Crystal & Symmetry & Theory & Onset of direct absorption at 1 per μm [eV] \\
\hline
monoclinic CeNa2Rb2S4 & C2/m, No. 12 & ML-r2SCAN+rVV10 shifted to the HSE06 gap & 2.57 \\
triclinic SnLiF6 & P-1, No. 2 & ML-r2SCAN shifted to the HSE06 gap & 4.53 \\
monoclinic C2H8FeMoY2O4 & P21/c, No. 14 & ML-r2SCAN+rVV10 shifted to the HSE06 gap & 2.85 \\
orthorhombic HoSeAt & Pmmn, No. 59 & ML-r2SCAN+rVV10 shifted to the HSE06 gap & 3.29 \\
trigonal RhSrLiF6 & P312, No. 149 & ML-r2SCAN shifted to the HSE06 gap & 4.86 \\
ZnIn2GeN4 & I-42m & ML-r2SCAN shifted to the HSE06 gap & 1.52 \\
monoclinic LiBrCl6 & C2/m, No. 12 & ML-r2SCAN shifted to the HSE06 gap+SOC & 2.82 \\
cubic MnBa2SeO6 & Fm-3m, No. 225 & ML-r2SCAN+U shifted to the HSE06 gap & 2.62 \\
NiLiPuO6 & P-31c & ML-r2SCAN+U shifted to the HSE06 gap & 2.39 \\
PbC6O12Na4 & Fmm2 & ML-r2SCAN shifted to the HSE06 gap+SOC & 4.85 \\
triclinic Ga2ZnCa2Si3O12 & P-1, No. 2 & ML-r2SCAN shifted to the HSE06 gap & 6.38 \\
monoclinic Zn2MgSr3P14 & Cc, No. 9 & ML-r2SCAN shifted to the HSE06 gap & 2.10 \\
monoclinic NpK3Sb2Te6 & C2/m, No. 12 & ML-r2SCAN+rVV10 shifted to the HSE06 gap & 1.87 \\
orthorhombic Gd3Si2O8Br & Ima2, No. 46 & ML-r2SCAN shifted to the HSE06 gap & 5.68 \\
monoclinic Zr2CsCl9 & P2/c, No. 13 & ML-r2SCAN+rVV10 shifted to the HSE06 gap & 4.81 \\
PdCrZrO6 & P42nm & ML-r2SCAN shifted to the HSE06 gap & 1.93 \\
triclinic Eu4H6BrF & P-1, No. 2 & ML-r2SCAN shifted to the HSE06 gap & 2.05 \\
PbAs6N12H4 & P21/m & ML-r2SCAN shifted to the HSE06 gap & 3.93 \\
orthorhombic Na2RbAs & Pmmn, No. 59 & ML-r2SCAN shifted to the HSE06 gap & 0.91 \\
tetragonal VMgO4 & I41/a, No. 88 & ML-r2SCAN+U shifted to the HSE06 gap & 3.48 \\
tetragonal Hg6SiSe8 & P-42m, No. 111 & ML-r2SCAN+rVV10 shifted to the HSE06 gap & 0.72 \\
orthorhombic Tl4NaBr5 & Immm, No. 71 & ML-r2SCAN+rVV10 shifted to the HSE06 gap & 3.11 \\
hexagonal NaSb4O6At & P6/mmm, No. 191 & ML-r2SCAN+rVV10 shifted to the HSE06 gap & 3.06 \\
Ce3CuSnS7 & P63 & ML-r2SCAN shifted to the HSE06 gap & 2.96 \\